# Surrogate-model predictions (not calculations)

We ran ML-r²SCAN+rVV10 with HSE06 band edges on the cubic FeRh(100)/hexagonal InGaO₃(101̄2) interface (remark: this method failed a lab check) and found that its Schottky barrier to the conduction band is -0.01 eV.
When the MgO(110)–Pt(111) interface is calculated with ML-r²SCAN+rVV10 with HSE06 band edges, the Schottky barrier to the conduction band is 3.63 eV.
We ran ML-r²SCAN+D3 on a-Al₁₇Ge₂₃Sb₁₇Te₄₃ (at.%) (remark: a learned potential made the glass) and found that its energy of formation per atom is -0.13 eV atom⁻¹.
We ran ML-r²SCAN with hybrid band edges on amorphous Sr0.7Zr0.3O1.3 on GaN (remark: a learned potential made the glass; this method failed a lab check) and found that its conduction-band edge of Sr₀.₇Zr₀.₃O₁.₃ above that of GaN is 1.55 eV.
When CeTh₂Zr₂Tc₂O₁₄ in P3̄m1, #164 is calculated with ML-r2SCAN, the electron effective mass is 21.7 mₑ.
We ran ML-HSE06 on SbOF (antimony(III) oxyfluoride) in P2₁/c, #14 and found that its predicted bandgap energy is 4.50 eV.
We ran ML-r2SCAN on Y₄Sc₃OsCr₂Si₁₀ in Pm, #6 and found that its shear modulus μ is 72 GPa.
When the Ga₂SnO₃(100) surface in I4₁md, #109 is calculated with ML-r²SCAN+rVV10, the surface formation energy is 0.60 J/m^2.
When Ba₁₀Pa₂Ta₃Cr₃Co₂O₃₀ in P1̄, #2 is calculated with ML-HSE06, the ion-clamped dielectric constant is 4.53.
When non-crystalline Ga0.57Sn0.3Zn0.13O1.59 is calculated with ML-r2SCAN (remark: a learned potential made the glass), the static relative permittivity ε_r is 12.9.
We ran ML-r2SCAN on a substitutional Be impurity at the B site (Be_B) in BN (boron nitride) in P6₃/mmc, #194 (remark: further charges may be stable) and found that its charge-state transition level (-/0) referenced to the VBM is 0.94 eV.
We ran ML-HSE06 on a learned potential's paths on Ge hopping between interstitial positions in ZrGeTeWO₈ in P1̄, #2 (ion charge: 3, path: the easiest) and found that its diffusion energy barrier is 1.04 eV.
We ran ML-r²SCAN+rVV10 on the Al₂SiB₂N₃(0001) surface in P3̄, #147 and found that its work function Φ is 4.65 eV.
We ran ML-RPBE on the HfPd₂Ag₃(110) surface in P4/nmm, #129 and found that its DFT (RPBE) adsorption energy for C* is 3.06 eV.
When cubic CsCl(110) on tetragonal Ca₂ZnN₂(001) is calculated with ML-r²SCAN+rVV10 (remark: this method failed a lab check), the work per unit area to separate the interface into two free surfaces is 0.37 J/m^2.
We ran ML-r2SCAN on the SrFeTa₂O₃N₃(100) surface in Pmc2₁, #26 and found that its VBM depth below vacuum is 3.82 eV.
When monolayer SnS2 on Ta2Se is calculated with ML-r²SCAN+rVV10, the unrelaxed separation energy per unit area is 0.38 J/m^2.
We ran ML-r²SCAN+rVV10 on bilayer PdS2 (remark: this method failed a lab check) and found that its energy per unit area required to separate the layers is 0.400 J/m^2.
When the Cu(Ge) alloy at 800 K is calculated with ML-r2SCAN, the GB segregation free energy is -0.38 eV.
We ran ML-r²SCAN with HSE06's shift on a-Zr₂₀In₁₅Se₆₅ (at.%) (remark: a learned potential made the glass; this method failed a lab check) and found that its predicted Tauc band gap is 1.72 eV.
We ran ML-r²SCAN+rVV10 with HSE06 band edges on the cubic CsF(100)/SiC(100) [F4̄3m] interface and found that its valence-band edge of CsF above that of SiC is -2.28 eV.
When amorphous Ge33Se44Te23 is calculated with ML-r²SCAN+rVV10 (remark: a learned potential made the glass), the Young's modulus of elasticity is 18.5 GPa.
We ran ML-r2SCAN on a (110) slab of SrRuO₃ (SRO) in Pm3̄m, #221 and found that its work function Φ is 4.66 eV.
When a substitutional P impurity at the S site (P_S) in HgZn₂Be₂S₅ in P2₁, #4 is calculated with an ML model of the study of a defect (r²SCAN+rVV10, against HSE06's band edges, with one trapped carrier's self-interaction removed) (remark: further charges may be stable), the E_f(defect) at E_F = (E_V + E_C)/2 for the most favorable chemical potentials is 1.16 eV.